Machine-learning estimates:

ML-r2SCAN gives gold indium silicide (Au4In3Si) (No. 166) a formation energy of -0.08 eV per atom.
ML-r2SCAN predicts that a neutral magnesium-site vacancy in barium magnesium phosphide (BaMg2P2) (No. 139) (at the Mg-rich extreme) has a formation energy of 3.36 eV.
ML-r2SCAN gives Y3Mg3PdSn2 intermetallic (No. 189) a shear modulus of 44.0 GPa.
ML-r2SCAN with HSE06 band edges gives LaPt2 in contact with GaN(0001) (remark: this method failed a lab check) an electron barrier of 1.08 eV.
ML-r2SCAN gives Ta2Hf2CN3 (No. 166) a shear modulus of 175 GPa.
ML-HSE06 predicts that a (001) slab of rubidium iron feldspar (FeRbSi3O8) (from the bulk band edges) has an ionization potential of 7.64 eV.
an ML model of a dielectric-dependent hybrid+SOC predicts that the BaTiO3/BaSn0.5Ge0.5O3 heterojunction, strained to YInO3 (001) (remark: this method failed a lab check) has an electron barrier from the first layer into the second of -1.51 eV.
ML-HSE06+SOC predicts that the In0.25Al0.75As0.125P0.875/AlGaP (56.25% Al) heterojunction, strained to GaAs0.125P0.875 (001) (remark: this method failed a lab check) has an electron barrier from the first layer into the second of 0.15 eV.
ML-RPBE predicts that a (20-21) slab of PdSn intermetallic (No. 194) has a surface energy of 0.76 J/m².
ML-r2SCAN+rVV10 predicts that Ho8SiGe3Sb4 (No. 166) has a plasma frequency of 2.41 eV.
ML-r2SCAN+U gives NiAl4O7 (Cmc21) (remark: without LO-TO splitting) a highest zone-center phonon frequency of 954 cm⁻¹.
ML-r2SCAN predicts that a Co electrode on a-SiO2 (remark: a learned potential made the glass; this method failed a lab check) has an effective work function of 4.24 eV.
ML-r2SCAN predicts that lithium dichromate (No. 15) has a bulk modulus of 30.4 GPa.
ML-r2SCAN gives the strontium carbonate (101) surface (No. 62) (from the bulk band edges) an ionization potential of 5.82 eV.
ML-r2SCAN+rVV10 gives C17H13N3O6 (No. 2) a hole mass of 9.4 m_e.
ML-r2SCAN gives Mo3Gd3P4O22 (No. 1) an estimated band gap of 0.54 eV.
ML-r2SCAN+rVV10 with HSE06 band edges gives monolayer PbI2 on Ag(100) (remark: this method failed a lab check) an electron barrier of -0.25 eV.
ML-r2SCAN+rVV10 predicts that lead-germanium-selenium-sulfur glass (35 at.% Pb, 6 at.% Ge, 44 at.% Se and 15 at.% S) (remark: a learned potential made the glass) has a Young's modulus of 21.6 GPa.
an ML model of a dielectric-dependent hybrid+SOC gives the AgSbO3/Ba0.5Sr0.5Hf0.25Ti0.75O3 heterojunction, strained to SrTiO3 (001) (remark: this method failed a lab check) a hole barrier from the first layer into the second of 0.51 eV.
ML-r2SCAN predicts that ThPd3Au4 intermetallic (No. 99) has a bulk modulus of 147 GPa.
ML-HSE06 gives actinium cobalt oxide (Ac2CoO4) (No. 139) an electronic permittivity of 4.51.
ML-r2SCAN gives NbCu3Al intermetallic (No. 11) a bulk modulus of 162 GPa.
ML-r2SCAN+rVV10 gives Fm-3m NaF(100) on P63/mmc GaSe(0001) (remark: this method failed a lab check) a work of separation of 0.22 J/m².
ML-r2SCAN+rVV10 predicts that ML SnSe2 contacted by Ta(111) has a unrelaxed work of separation of 7.43 J/m².